Estimates from a network trained on simulations (not calculations).

[ML-DFT-r2SCAN] Nb-Pd compound Nb19Pd5 (space group P2/m, monoclinic), (10-1) surface: work function = 3.98 eV
[ML-DFT-r2SCAN] Ta4Nb8Ni5Ag3Au10 (space group P-42m): formation energy = -0.13 eV per atom
[ML-r2SCAN+rVV10] amorphous Zr46Ti41Zn13 oxide (remark: a learned potential made the glass): density = 4.90 g/cm³
[ML-DFT-r2SCAN] Li on AlN(0001): interface energy = 1.26 J/m²
[ML-DFT-r2SCAN] manganese titanium oxide (MnTi7O16) (space group P4_2/mcm, tetragonal), (100) surface: surface energy = 0.91 J/m²
[ML-r2SCAN+rVV10] Fm-3m TbN(100) on Fm-3m K2Te(111) (remark: this method failed a lab check): work of separation = 0.34 J/m²
[ML-r2SCAN+rVV10] Fm-3m KCl(100) on Cmc21 Bi2SiO5(100) (remark: this method failed a lab check): work of separation = 0.57 J/m²
[an ML model of a dielectric-dependent hybrid+SOC] potassium tantalate/Sr0.5Pb0.5Zr0.5Sn0.5O3 interface, strained to PbHf0.75Sn0.25O3 (001) (remark: this method failed a lab check): hole barrier from the first layer into the second = -0.55 eV
[ML-r2SCAN+rVV10] Ra3Bi2O (space group Cmcm), (310) surface: work function = 2.96 eV
[ML-r2SCAN+rVV10] silver(001) coating on lithium chloride (001) (remark: this method failed a lab check): work of separation = 0.37 J/m²
[ML-r2SCAN+rVV10] La3 Li1 Sc3 Se12 Te2 Y3(10-11) surface (space group P3, trigonal): surface energy = 0.73 J/m²
[ML-DD-RSH-CAM] cadmium aluminate (space group Fd-3m, cubic), interstitial H atom (remark: further charges may be stable): transition level above valence band (+1/0) = 5.70 eV
[ML-DFT-HSE06] C15H20O4Cl (space group P-1): estimated band gap = 3.99 eV
[ML-RPBE] Cd1 Cu2 Ge1 S1 Te3(021) surface (space group Cm, monoclinic): adsorption energy of O by RPBE = 1.27 eV
[ML-r2SCAN+rVV10] non-crystalline Zr0.57Mg0.22La0.21O1.675 (remark: a learned potential made the glass): density = 5.31 g/cm³
[ML-DFT-r2SCAN] Ag8 Au6 Cu1 Mn3 Pd2(12-31) surface (space group P6/m, hexagonal): work function = 4.56 eV
[ML-HSE06+SOC] Hg0.6875Mg0.3125Se/Zn0.6875Mg0.3125Te interface, strained to CdSe (001) (remark: this method failed a lab check): electron barrier from the first layer into the second = 1.72 eV
[ML-r2SCAN+rVV10] As2 Be1 Si3 (space group Pmm2, orthorhombic) (remark: without LO-TO splitting): highest zone-center phonon = 588 cm⁻¹
[ML-DFT-r2SCAN] zinc molybdenum nitride (Zn4MoN4) (space group I4/m, tetragonal), (001) surface: adsorption energy of F by r2SCAN = -1.04 eV
[ML-DFT-PBEsol] La-Mn-Hg-Bi compound LaMn2HgBi5 (space group P2_1/m, monoclinic): phonon-limited resistivity at 300 K = 92 μΩ cm
[ML-DFT-HSE06] SnB4O7 (space group Cc): electronic permittivity = 3.48
[ML-r2SCAN with HSE06's shift] non-crystalline Ge0.32As0.17Te0.21Se0.3 (remark: a learned potential made the glass; this method failed a lab check): estimated Tauc gap = 0.84 eV
[ML-DFT-HSE06] As4 Ga10 P2 S3 Se3 (space group P-6m2, hexagonal): electronic permittivity = 7.87
[ML-DFT-r2SCAN] non-crystalline W0.52B0.4N0.08 (remark: a learned potential made the glass): formation energy = 0.02 eV/atom
[ML-DFT-r2SCAN] a-SiO2/a-HfO2 (oxide layer: 75% W + 25% Ce) (remark: a learned potential made the glass; this method failed a lab check; the HfO2 is largely crystalline): threshold shift = -0.393 V
[ML-DFT-HSE06] ordered CdTe0.25Se0.75 (space group R3m, rhombohedral), In replacing Cd (remark: further charges may be stable): transition level above valence band (+1/0) = 0.92 eV
[ML-r2SCAN+rVV10] Ag2 Hg1 Se3 Sn1 Te1 (space group Cm, monoclinic) (remark: without LO-TO splitting): highest zone-center phonon = 226 cm⁻¹
[ML-r2SCAN+rVV10] non-crystalline Si0.45Te0.36Se0.19 (remark: a learned potential made the glass): density = 3.85 g/cm³
[ML-r2SCANh] sodium zirconium titanium nitride (Na2Zr3TiN6) (space group C2, monoclinic): formation energy = -1.56 eV per atom
[an ML model of the study of adsorption in HSE06 (starting from r2SCAN+rVV10's structures)] Hg2 Mg2 S3 Se1(010) surface (space group P2_1/c, monoclinic): adsorption energy of CO by HSE06 = -0.30 eV
[ML-optB86b-vdW] gallium(III) sulfide (space group P6_3mc, hexagonal): formation energy = -0.67 eV per atom
[ML-DFT-HSE06] ordered Rb0.5Li0.5O (space group Pnma, orthorhombic), neutral missing O atom, O-rich chemical potentials: formation energy = 0.88 eV